# Properties predicted by machine learning for known or invented materials (not simulated directly)

## Rb3Ce2CaSe6 (No. 12)
ML-HSE06 results
estimated band gap: 0.06 eV

## Ru7PdPt4 (P-1)
ML-HSE06 results
estimated band gap: 0.00 eV

## Rb3AlGa5Te9 (P21/m)
ML-HSE06 results
estimated band gap: 1.56 eV

## Cs3K21Cu8S24 (No. 4)
ML-HSE06 results
estimated band gap: 1.44 eV

## Ni2HfZrS6 (No. 43)
ML-HSE06 results
estimated band gap: 1.48 eV

## Ho(SeO3)F (No. 14)
ML-HSE06 results
remark: 4f levels left out
estimated band gap: 5.89 eV

## CuInAl4S8 (No. 160)
ML-HSE06 results
estimated band gap: 1.94 eV

## Ag5Fe3W2O15 (No. 87)
ML-HSE06 results
estimated band gap: 0.00 eV

## Y2SiSe (No. 166)
ML-HSE06 results
estimated band gap: 0.00 eV

## ordered SiSe0.0625S1.9375 (No. 5)
ML-HSEsol results
estimated band gap: 3.53 eV

## P9H14Cl2O2S2 (No. 2)
ML-HSE06 results
estimated band gap: 3.51 eV

## RbK2HfBr6 (No. 1)
ML-HSE06 results
estimated band gap: 1.64 eV

## K2TlCd2F7 (No. 2)
ML-HSE06 results
estimated band gap: 5.10 eV

## HgGeSe2 (No. 26)
ML-HSE06 results
estimated band gap: 0.98 eV

## La3AlBr3 (No. 214)
ML-HSE06 results
estimated band gap: 0.00 eV

## MnZnSn (No. 139)
ML-HSE06 results
estimated band gap: 0.00 eV

## Rb5UPaSn2Te6S8 (No. 12)
ML-HSE06 results
estimated band gap: 1.39 eV

## Ba3Ag3GeB3As2Se14 (No. 12)
ML-HSE06 results
estimated band gap: 1.75 eV

## Cs3TcN3 (No. 12)
ML-HSE06 results
estimated band gap: 1.73 eV

## Pd3PtGe2 (No. 72)
ML-HSE06 results
estimated band gap: 0.00 eV

## AsVO4 (No. 8)
ML-HSE06 results
estimated band gap: 3.12 eV

## Li2CaO2 (No. 15)
ML-HSE06 results
estimated band gap: 5.83 eV

## CaGd2O4 (No. 227)
ML-HSE06 results
estimated band gap: 5.32 eV

## AlNb2N6 (No. 12)
ML-HSE06 results
estimated band gap: 0.00 eV